Surrogate-model predictions

ML-predicted HSE06 run on baddeleyite-type hafnium oxide, Na interstitial defect next to a B dopant on a Hf site finished: pair binding energy (positive = bound) for B_{Hf}¹⁺ + Na_{i}¹⁺ -> (B_{Hf}-Na_{i})²⁺ = 0.96 eV
ML-HSE06 run on zinc blende cadmium telluride (space group F-43m, #216), Re dopant on a Cd site next to a Mo dopant on a Cd site finished: pair binding energy (positive = bound) for neutral defects = -0.08 eV
ML-estimated HSE06 run on bixbyite indium oxide (space group Ia-3, #206), Li interstitial defect next to an Y dopant on an In site finished: pair binding energy (positive = bound) for Y_{In}⁰ + Li_{i}¹⁺ -> (Y_{In}-Li_{i})¹⁺ = 0.01 eV
ML-HSE06 run on rutile SnO2 (space group P42/mnm), Re on Sn's site next to interstitial F finished: pair binding energy (positive = bound) for Re_{Sn}¹⁺ + F_{i}¹⁻ -> (Re_{Sn}-F_{i})⁰ = 0.71 eV
surrogate HSE06 run on wurtzite aluminum nitride, Si dopant on a N site next to a B dopant on an Al site finished: pair binding energy (positive = bound) for B_{Al}⁰ + Si_{N}³⁺ -> (B_{Al}-Si_{N})³⁺ = 2.79 eV
surrogate HSE06 run on zinc blende indium phosphide, Cu interstitial defect next to a Nb dopant on an In site finished: pair binding energy (positive = bound) for Nb_{In}⁰ + Cu_{i}¹⁺ -> (Nb_{In}-Cu_{i})¹⁺ = 0.34 eV
estimated HSE06 run on monoclinic zirconia, F interstitial defect next to a P dopant on an O site finished: pair binding energy (positive = bound) for P_{O}³⁺ + F_{i}¹⁻ -> (P_{O}-F_{i})²⁺ = 2.26 eV
surrogate HSE06 run on HfSiO4 (hafnium silicate) (space group I41/amd, #141), missing O atom next to a Zr dopant on a Si site finished: pair binding energy (positive = bound) for Zr_{Si}⁰ + v_{O}⁰ -> (Zr_{Si}-v_{O})⁰ = 0.51 eV
ML-estimated HSE06 run on 4H-silicon carbide, vanadium interstitial defect next to a P dopant on a Si site finished: pair binding energy (positive = bound) for E_F = E_v + E_g/2 = -0.18 eV
ML-estimated HSE06 run on MgO (space group Fm-3m), Al on Mg's site next to interstitial Fe finished: pair binding energy (positive = bound) for p-type limit, E_F = E_v = -1.12 eV
ML-estimated HSE06 run on germanium-I, substitutional O next to substitutional As finished: pair binding energy (positive = bound) for p-type limit, E_F = E_v = 0.53 eV
ML-estimated HSE06 run on hexagonal gallium nitride, S dopant on a N site next to an I dopant on a N site finished: pair binding energy (positive = bound) for p-type limit, E_F = E_v = -0.75 eV
ML-estimated HSE06 run on alpha-calcium fluoride, Na dopant on a Ca site next to a K dopant on a Ca site finished: pair binding energy (positive = bound) for K_{Ca}⁰ + Na_{Ca}⁰ -> (K_{Ca}-Na_{Ca})⁰ = 0.89 eV
ML-HSE06 run on diamond (carbon), O interstitial defect next to substitutional Ti finished: pair binding energy (positive = bound) for Ti_{C}⁰ + O_{i}⁰ -> (Ti_{C}-O_{i})⁰ = 1.56 eV
surrogate HSE06 run on InGaZnO4 (IGZO) (space group P2/m, #10), Hf dopant on an In site next to a Ge dopant on a Ga site, alloy in an ordered configuration finished: pair binding energy (positive = bound) for E_F = E_v + E_g/2 = -0.2 eV
ML-HSE06 run on rutile germanium dioxide (space group P42/mnm, #136), Sc dopant on a Ge site next to a Cd dopant on a Ge site finished: pair binding energy (positive = bound) for Cd_{Ge}²⁻ + Sc_{Ge}¹⁻ -> (Cd_{Ge}-Sc_{Ge})³⁻ = -0.81 eV